Surrogate-model predictions

When a substitutional bismuth impurity at the carbon site complexed with an interstitial vanadium atom in 4H-SiC (P63mc) is calculated with ML-estimated HSE06, the E_bind (Bi_C^{•} + vanadium_i^{×} ⇌ (Bi_C–vanadium_i)^{•}, positive = bound) is 0.79 eV.
When W on Hf's site next to W on Hf's site in monoclinic HfO2 (P21/c) is calculated with estimated HSE06, the E_bind (W_Hf^{×} + W_Hf^{•} ⇌ (W_Hf–W_Hf)^{•}, positive = bound) is 0.27 eV.